Estimates for ideal, clean interfaces

Crystal	Functional	Remark	Work of separation [J/m²]
Si (110) (Fd3̄m) on top of CaNb₂O₆ (100) (Pbcn)	surrogate r2SCAN+rVV10	-	0.5
Ca₂SnO₄ (010) (Pbam) on top of Ba₃V₂O₈ (0001) (R3̄m)	surrogate r2SCAN+rVV10	-	0.9
Fe (100) (Im3̄m) on top of Zr₅Al₃C (0001) (P6₃/mcm)	surrogate r2SCAN+rVV10	-	3.8
KInTe₂ (100) (I4/mcm) on top of Ge₂Sb₂Te₅ (0001) (P3̄m1)	surrogate r2SCAN+rVV10	-	0.2
PrCd (110) (Pm3̄m) on top of CaZnF₄ (101) (I4₁/a)	surrogate r2SCAN+rVV10	this method failed a lab check: work of separation	1.8
Hf (0001) (P6₃/mmc) on top of Ti₃AlN (110) (Pm3̄m)	surrogate r2SCAN+rVV10	-	3.8
Fm-3m VN(100) on Pnnm PtGe2(101)	surrogate r2SCAN+rVV10	-	1.4
P-3m1 SnSe2(0001) on F-43m BAs(111)B	surrogate r2SCAN+rVV10	-	1